# Values estimated by a neural network (not simulated directly)

ML-r2SCAN+rVV10 gives the Pt(001)/graphite-structured C(0001) interface (remark: this method failed a lab check) a reversible work per unit area to separate the interface into two free surfaces of 0.61 J m-2.
ML-r2SCAN+rVV10 gives the Ca(001)/TiC(110) interface (remark: this method failed a lab check) a reversible work per unit area to separate the interface into two free surfaces of 2.60 J m-2.
ML-r2SCAN+rVV10 gives RuAl(110) on Ta2O5(100) (B-type pentoxide structure) (remark: this method failed a lab check) a reversible work per unit area to separate the interface into two free surfaces of 1.32 J m-2.
ML-r2SCAN+rVV10 gives the CuAu(101)/Li-ended LiAlO₂(101) interface (remark: this method failed a lab check) a reversible work per unit area to separate the interface into two free surfaces of 0.64 J m-2.